ML estimates for known or invented materials.

ML-HSE06 hybrid DFT run on CdInAsTe (R3m), As vacancy (remark: further charges may be stable) finished: E(0/1-) - E_VBM = 0.65 eV